Values estimated by a neural network (not calculations).

We ran ML-r2SCAN with HSE06 band edges on Sn on In's site in Sr2In2O5 [Ima2] (remark: further charges may be stable) and found that its (+/0) CTL above the VBM is 2.30 eV.

We ran ML-HSE06 on Sn on Cu's site in Cu2Mg4O9 [P-3c1] (remark: further charges may be stable) and found that its (+/0) CTL above the VBM is 1.85 eV.

We ran ML-HSE06 on Er on Zn's site in ZnS [F-43m] (remark: further charges may be stable; 4f levels left out) and found that its (+/0) CTL above the VBM is 3.35 eV.

We ran ML-HSE06 on Al_Mg in BiMgSr2Sb [Cmc21, #36] (remark: further charges may be stable) and found that its (+/0) CTL above the VBM is 1.18 eV.

We ran ML-DD-RSH-CAM on H_i in Au3Sn3Sb4 [I-43d, #220] (remark: further charges may be stable) and found that its (+/0) CTL above the VBM is 0.59 eV.

We ran ML-r2SCAN with HSE06 band edges on In on Sc's site in Sc2Si2O7 [Fd-3m] (remark: further charges may be stable) and found that its (+/0) CTL above the VBM is 0.64 eV.

When Cd_i in Cd4Te3Se [P-43m, #215] is calculated with ML-r2SCAN with HSE06 band edges (remark: further charges may be stable), the (+/0) CTL above the VBM is 1.41 eV.

When O_i in Ni2NaIO6 [R3, #146] is calculated with ML-r2SCAN with HSE06 band edges (remark: further charges may be stable), the (+/0) CTL above the VBM is 1.29 eV.

We ran ML-r2SCAN+rVV10 with HSE06 band edges on O vacancy in C5H11N2O5P [P-1] (remark: further charges may be stable) and found that its (+/0) CTL above the VBM is 1.75 eV.

We ran ML-DD-RSH-CAM on P on Cu's site in Na6MgCu7P5 [R-3m] (remark: further charges may be stable) and found that its (+/0) CTL above the VBM is 0.55 eV.

We ran ML-r2SCAN with HSE06 band edges on V_S in CaSi4S9 [P-6c2, #188] (remark: further charges may be stable) and found that its (+/0) CTL above the VBM is 0.98 eV.

When Ti_Cs in PbCsPO4 [Pnma, #62] is calculated with ML-HSE06 (remark: further charges may be stable), the (+/0) CTL above the VBM is 3.66 eV.

We ran ML-HSE06 on H_i in CuSCN [R3m, #160] (remark: further charges may be stable) and found that its (+/0) CTL above the VBM is 0.31 eV.

When N on O's site in SrGa2Ge2O8 [P21/c] is calculated with ML-r2SCAN with HSE06 band edges (remark: further charges may be stable), the (+/0) CTL above the VBM is 1.40 eV.

When Ti_Al in AlHg2AgTe4 [I-42m, #121] is calculated with ML-r2SCAN+rVV10 with HSE06 band edges (remark: further charges may be stable), the (+/0) CTL above the VBM is 0.66 eV.

When Ca_Sr in TiSr3O5 [P4/ncc, #130] is calculated with ML-r2SCAN with HSE06 band edges (remark: further charges may be stable), the (+/0) CTL above the VBM is 0.66 eV.